Properties predicted by machine learning for materials that may not exist

* As7 Ge2 In7 (space group R3m, No. 160): ML-r²SCAN+rVV10 heat of formation -0.2 eV/atom
* Cd1 Mg2 S3 (space group Cc, No. 9), cadmium vacancy (VCd): ML-HSE06 (remark: further charges may be stable) (-1/0) CTL above the VBM 1.5 eV
* Ag (111)–Nb$_2$O$_5$ (110) interface: ML-r²SCAN+rVV10 with HSE06 band edges Schottky barrier Φ$_n$ 1.3 eV
* amorphous Sb87Si13 oxide: ML-r²SCAN (remark: a learned potential made the glass) static relative permittivity 14
* a-Ga$_9$Ge$_{23}$Sb$_{21}$Te$_{47}$: ML-r²SCAN+D3 (remark: a learned potential made the glass) predicted bandgap without tail states 1.0 eV
* Bi2 O5 Ti1 (space group Pnma, No. 62), niobium substitutional on titanium (NbTi): ML-HSE06 (remark: further charges may be stable) (-1/0) CTL above the VBM 3.3 eV
* GaAs$_{1-x}$P$_x$ (x = 0.125)/AlAs$_{1-x}$P$_x$ (x = 0.4375) heterojunction, coherently strained to (001)-oriented Si$_{0.875}$Sn$_{0.125}$: ML-HSE06+SOC (remark: this method failed a lab check) conduction band offset ΔE$_c$ (positive if lower in the first layer) -0.2 eV
* Ni (space group P63/mmc), dilute Mo solute: ML-r²SCAN heat of solution ΔH$_{sol}$ from the pure element 0.0 eV
* As1 Ga2 Sb1 Se2 (space group P3m1, No. 156), nitrogen substitutional on arsenic (NAs): an ML model of the study of a defect (r²SCAN+rVV10, against HSE06's band edges) (remark: further charges may be stable) defect formation enthalpy at mid-gap E$_F$ under the growth conditions most favourable to the defect 1.6 eV
* SrRhPdSn2 (space group I-4m2): ML-r²SCAN heat of formation -0.7 eV/atom
* P2 Pd4 Y1 (space group Cmmm, No. 65): ML-r²SCAN plasma frequency ω$_p$ 4.5 eV
* Ni1 O6 Sb1 Sr2 (space group C2/m, No. 12), (Sr_Sb + Sb_Sr) defect complex, charge: 0: ML-r²SCAN+U formation energy of a close antisite pair 4.2 eV
* Ga4 La2 Zn3 Zr1 (space group R3, No. 146): ML-r²SCAN plasma frequency ω$_p$ 2.5 eV
* Al2 Ba8 Pb1 (space group C2/m, No. 12): ML-r²SCAN bulk elastic modulus 15 GPa
* trigonal SnS$_2$ (0001)/tetragonal Pb$_2$ZrTiO$_6$ (110) [perovskite (100)] heterostructure: ML-r²SCAN+rVV10 with HSE06 band edges valence band offset ΔE$_v$ (positive if lower in the substrate) -1.5 eV
* Nb1 P4 Rb7 (space group Pmn2$_1$, No. 31): ML-r²SCAN+rVV10 CBM effective mass 2.3 m_0
* Ru(0001) on Ti2N(111) (anti-rutile structure): ML-r²SCAN+rVV10 (remark: this method failed a lab check) work of separation 4.1 J/m2
* amorphous Al$_6$B$_{22}$Fe$_{56}$W$_{16}$ alloy: ML-r²SCAN (remark: a learned potential made the glass) E$_{form}$ 0.1 eV/atom
* Ag1 Hf7 O16 (space group P1, No. 1): ML-HSE06 predicted band gap 1.6 eV
* PbZr3C2NHF (space group R3m, no. 160): ML-r²SCAN heat of formation -1.3 eV/atom
* PF$_3$ (trifluorophosphine) (space group Ama2, No. 40), (100) surface plane: ML-r²SCAN+rVV10 ionization potential 7.9 eV
* Cs1 Cu1 Fe2 Se4 (space group Ccc2, No. 37), (001) surface plane, from the bulk band edges: ML-r²SCAN+rVV10 ionization potential 4.4 eV
* a-Si$_{0.86}$W$_{0.14}$O$_{2.14}$: ML-r²SCAN+rVV10 (remark: a learned potential made the glass) Young's modulus E 58 GPa
* Ba1 Ca1 Nb4 O12 (space group P3m1, No. 156): ML-r²SCAN predicted band gap 2.9 eV